Task: estimate the ML-r2SCAN result for the yttrium chromium oxide Y7Cr8O24 (Cm, #8) (remark: without LO-TO splitting).
Answer: highest optical phonon frequency at Γ 721 1/cm

Q: What does ML-r2SCAN give for intermetallic HfAu2In (P2/m, #10)?
A: The plasma frequency is 4.74 eV.

Task: estimate the ML model of a dielectric-dependent hybrid + SOC result for the β-Al0.5Ga1.5O3/β-Al0.75In0.5Ga0.75O3 heterojunction, strained to β-Al1.25Ga0.75O3 (010) (remark: this method failed a lab check).
Answer: Ec(β-Al0.75In0.5Ga0.75O3) - Ec(β-Al0.5Ga1.5O3) -0.68 eV

Task: estimate the ML-r2SCAN+U result for the (101) surface of CsCu3O4 (P4/mmm).
Answer: ionization potential (IP) 4.16 eV

Task: estimate the ML-r2SCAN result for the Ti3Ni/Al2O3 interface (remark: a learned potential made the glass).
Answer: unrelaxed interfacial separation energy per unit area 3.61 J/m²

Task: estimate the ML-r2SCAN+U result for the (130) face of calcium strontium oxide CaSr3O5 (Cmcm, #63) (from the bulk band edges).
Answer: ionization potential (IP) 3.70 eV

Q: What does ML-r2SCAN give for the (11-20) face of FeAsPt3O7 (P63mc, #186)?
A: The surface energy per unit area is 1.00 J/m².

Task: estimate the ML-r2SCAN result for the (Ni_C + C_Ni) defect complex in CNiAs (Pnma, #62) (charge: 0).
Answer: energy cost of swapping two nearby atoms 2.34 eV

Task: estimate the ML-HSE06 result for Al3CuSb2Te2 (C2, #5).
Answer: predicted energy band gap 1.71 eV

Task: estimate the ML-r2SCAN+U result for the (-111) face of C6H12K2MnN8O16 (P-1, #2).
Answer: surface energy per unit area 0.19 J/m²

Task: estimate the ML-r2SCAN result for the (100) face of Au6Pd6Sn8Al27Sr3 (P4mm, #99).
Answer: work function φ 4.22 eV

Q: What does ML-HSE06 give for the sodium neodymium oxide NaNdO2 (I41/amd, #141)?
A: The high-frequency relative permittivity is 3.45.

Q: What does ML-r2SCAN give for intermetallic CdSn (P21/m, #11)?
A: The plasma frequency is 8.11 eV.

Task: estimate the ML-r2SCANh result for germanium carbide (P6222, #180).
Answer: high-frequency relative permittivity 7.78

Task: estimate the ML-r2SCAN result for the barium beryllium boride BaBe12B (Fm-3c, #226).
Answer: room-temperature resistivity 20.2 μΩ-cm

Task: estimate the ML-r2SCAN result for AgSr2K3GeS2O11 (P-3m1, #164) (remark: without LO-TO splitting).
Answer: highest optical phonon frequency at Γ 1102 1/cm